Machine-learning estimates, not calculations

compound; method; remark; work of separation [J/m²]
Pm-3m YZn(100) on P42/nmc HfO2(100); ML-estimated r2SCAN+rVV10; this method failed a lab check: work of separation; 2.34